Surrogate-model predictions

According to surrogate r²SCAN+rVV10, P-6m2 ZrTe(10-11) on P-31m PbSb2O6(10-11) (remark: this method failed a lab check: work of separation) has a work of separation of 3.43 J/m².
At the surrogate r²SCAN+rVV10 level, Cu (001) on a Sr-terminated SrSnO3 (010) substrate (remark: this method failed a lab check: a work of adhesion's change between two substrates) shows a work of separation of 1.08 J/m².
According to surrogate r²SCAN+rVV10, ZrH2 (101) (I4/mmm) grown on BeSe (100) (F-43m) (remark: this method failed a lab check: work of separation) has a work of separation of 1.03 J/m².
According to surrogate r²SCAN+rVV10, HfW2 (111) (Fd-3m) grown on BaPdS2 (110) (Cmcm) (remark: this method failed a lab check: work of separation) has a work of separation of 3.3 J/m².